Within ML-r2SCAN+rVV10, monoclinic Ba₂LaInS₄ in #10 is found to have a permittivity at 633 nm (ε1) of 6. orthorhombic Th₂Ge₆Au₆F in #42 was studied in ML-DFT-r2SCAN, where its permittivity at 633 nm (ε1) equals 0. Within ML-DFT-r2SCAN, hexagonal La₅Al₅Ge in #187 is found to have a permittivity at 633 nm (ε1) of -1. Within ML-DFT-r2SCAN, trigonal Mg₃Pt₄As₄ in #164 is found to have a permittivity at 633 nm (ε1) of 0. Within ML-DFT-r2SCAN, Ba4Al8Ni2Pt3 in C2/m is found to have a permittivity at 633 nm (ε1) of -2. La3Pd2Ga in Cmmm was studied in ML-DFT-r2SCAN, where its permittivity at 633 nm (ε1) equals -2. tetragonal CaLa₂CdHg₆Ge in #123 was studied in ML-DFT-r2SCAN, where its permittivity at 633 nm (ε1) equals -11. Within ML-DFT-r2SCAN, Ca4V4Tc3B13 in R3 is found to have a permittivity at 633 nm (ε1) of 6. Within ML-DFT-r2SCAN, La3Zn3PdTa2 in P-62m is found to have a permittivity at 633 nm (ε1) of -6. Within ML-DFT-r2SCAN, Cu6Zn5In in Cmmm is found to have a permittivity at 633 nm (ε1) of -8. Within ML-DFT-r2SCAN, tetragonal La₂ScRh₃As₄ in #115 is found to have a permittivity at 633 nm (ε1) of 5. Within ML-DFT-r2SCAN, Sc6CSb2 in Fm-3m is found to have a permittivity at 633 nm (ε1) of 2.